Task: estimate the ML-DD-r2SCANH with spin-orbit coupling result for K3Na5Tl2O5 (space group Pmmn).
Answer: estimated E_gap 3.00 eV

Q: What does ML-HSE06 give for Hf8PdSe6 (space group Pmmn)?
A: The estimated E_gap is 0.00 eV.

Task: estimate the ML-DD-r2SCANH with spin-orbit coupling result for Zn16Te30SO (space group R3m).
Answer: estimated E_gap 1.06 eV

Task: estimate the ML-HSE06 result for Mo2(SO4)3 (space group P21/c).
Answer: estimated E_gap 2.33 eV

Q: What does ML-HSE06 give for Zn2Al2Ga (space group Immm)?
A: The estimated E_gap is 0.00 eV.

Q: What does ML-HSE06 give for Rb3LiCo2I8 (space group P-3m1)?
A: The estimated E_gap is 3.32 eV.

Task: estimate the ML-HSE06 result for BaLa3Y2ScHfSe12 (space group P21).
Answer: estimated E_gap 2.00 eV

Q: What does ML-HSE06 give for AgNb3O8 (space group Cm)?
A: The estimated E_gap is 3.10 eV.

Task: estimate the ML-HSE06 result for Cu2As4O11 (space group C2/m).
Answer: estimated E_gap 1.12 eV

Task: estimate the ML-HSE06 result for MgPdO3 (space group P6_3cm).
Answer: estimated E_gap 2.98 eV

Q: What does ML-HSE06 give for Mg3In2S6 (space group P3m1)?
A: The estimated E_gap is 1.78 eV.

Q: What does ML-HSE06 give for Ba3P2O6 (space group P-1)?
A: The estimated E_gap is 3.97 eV.

Task: estimate the ML-HSE06 result for W5Ir2Ga14 (space group P-43m).
Answer: estimated E_gap 0.00 eV

Task: estimate the ML-HSE06 result for BNd3O6 (space group Cm) (remark: 4f levels left out).
Answer: estimated E_gap 5.49 eV

Task: estimate the ML-HSE06 result for Mg2VH2Pt4N6 (space group Cmce).
Answer: estimated E_gap 0.04 eV

Task: estimate the ML-HSE06 result for YNaThTe3 (space group Cmcm).
Answer: estimated E_gap 0.00 eV